Calculated results with some random noise added

zinc-blende ZnS in F-43m, vacancy of S next to a vacancy of S
functional: approximate HSE06
binding energy (positive if they attract) (Fermi level at mid-gap): 0.17 eV